These calculated values have been blurred a little, so none is exact

At the approximate HSE06 level, the magnesium-titanium pair (Mg_Zr–Ti_Zr) in monoclinic ZrO2 shows a binding energy of the complex (Mg_Zr[−2] + Ti_Zr[−1] → (Mg_Zr–Ti_Zr)[−3], positive if bound) of -0.2 eV.
At the approximate HSE06 level, the fluorine-hydrogen pair (F_i–H_i) in bixbyite In2O3 (remark: F_i can rearrange into a lower defect) shows a binding energy of the complex (neutral pair from neutral constituents, positive if bound) of 2.28 eV.